{"formula": "Ca₂Ge₇Sn", "sg": "P4̄m2", "xc": "ML-r2SCAN", "absorptance averaged over the solar spectrum in the opaque limit [%]": 40.3}
{"formula": "Sn₄IrEu", "sg": "P3₂21", "xc": "ML-r2SCAN", "absorptance averaged over the solar spectrum in the opaque limit [%]": 44.3}
{"formula": "Zr2CuC", "sg": "R-3m", "xc": "ML-r2SCAN", "absorptance averaged over the solar spectrum in the opaque limit [%]": 47.6}
{"formula": "PdZr₃Sc₃Te₂", "sg": "Pmma", "xc": "ML-r2SCAN", "absorptance averaged over the solar spectrum in the opaque limit [%]": 45.6}
{"formula": "Zn₂PtIr₅", "sg": "Cmmm", "xc": "ML-r2SCAN", "absorptance averaged over the solar spectrum in the opaque limit [%]": 28.5}
{"formula": "YPCu₂", "sg": "Cmcm", "xc": "ML-r2SCAN", "absorptance averaged over the solar spectrum in the opaque limit [%]": 52.2}
{"formula": "GaNd₂Si₂", "sg": "C2/m", "xc": "ML-r2SCAN", "absorptance averaged over the solar spectrum in the opaque limit [%]": 48.6}
{"formula": "In₄AlZn₃Ca₂", "sg": "P4̄m2", "xc": "ML-r2SCAN", "absorptance averaged over the solar spectrum in the opaque limit [%]": 38.0}